Estimates, from a fitted model

# ML-estimated bandgap [electron volts]; ML-estimated thermal conductivity λ [W/(cm K)]; ML-estimated mean atomic volume [Å³]
Cs3Nb2PO11 = 3.65 0.0090 18.42
Mg3Cr4S9 = 1.71 0.0365 18.57
Al0.18In1.82ZnSe4 = 1.99 0.0230 26.5
RbTbSe0.8S1.2 = 3.31 0.0216 28.6
TbSn6Se6 = 0.57 0.0140 26.9
Zn1.007Te0.945As0.049 = 2.07 0.073 27.9
Tl1.6Cs0.4TeCl6 = 2.67 0.00389 30.3
GeCdIn6S8 = 1.87 0.0120 23.9